Predictions of a model fitted to DFT for materials that may not exist.

Crystal, Symmetry, Theory, Predicted smallest direct gap including spin–orbit coupling (SOC) [eV]
C11H14AuAt4SeOS, P-1, ML-r2SCAN+rVV10, 1.2